Estimated by a model fitted to DFT

compound	case	theory	migration barrier [eV]
zinc-blende GaSb	migration of the Zr_Ga–V_Ga pair, q = +4	estimated hybrid DFT (HSE06)	1.93